Machine-learning estimates, not calculations

Formula; Functional; Remark; Interfacial work of separation [J/m2]
cubic perovskite KMgH3(110) with a cubic Co2MnSi(110) overlayer; ML-predicted r2SCAN+rVV10; this method failed a lab check: work of separation; 1.62
antifluorite K2Te(111) with a cubic Pd3Sn(111) overlayer; ML-predicted r2SCAN+rVV10; this method failed a lab check: work of separation; 0.69
hexagonal Al5C3N(0001) with a body-centered cubic Li(110) overlayer; ML-predicted r2SCAN+rVV10; this method failed a lab check: work of separation; 0.94
TiAl(101) bonded to rock salt-type NbN(001); ML-predicted r2SCAN+rVV10; this method has passed no lab check, and failed one on pairs that react; 2.38
orthorhombic Rb2P3(001) with a hexagonal WC(10-10) overlayer; ML-predicted r2SCAN+rVV10; this method failed a lab check: work of separation; 0.66
cubic GaP(100) with a rhombohedral LaAlO3(01-12) overlayer; ML-predicted r2SCAN+rVV10; -; 1.78
rhombohedral NaTmS2(10-14) with a B1 HoAs(100) overlayer; ML-predicted r2SCAN+rVV10; this method failed a lab check: work of separation; 1.44
hexagonal Zr(10-10) with a tetragonal TaP(103) overlayer; ML-predicted r2SCAN+rVV10; -; 4.29
Pm-3m ScPt3(100) on P63/mmc Ti(10-10); ML-predicted r2SCAN+rVV10; -; 5.78
Pm-3m HoHg(111) on P-3m1 MgBr2(0001); ML-predicted r2SCAN+rVV10; this method failed a lab check: work of separation; 0.62
4H SiC(11-20) with a cubic LaNi2(100) overlayer; ML-predicted r2SCAN+rVV10; this method failed a lab check: work of separation; 3.05
cubic BaSe(100) with a hexagonal MoSe2(0001) overlayer; ML-predicted r2SCAN+rVV10; -; 0.34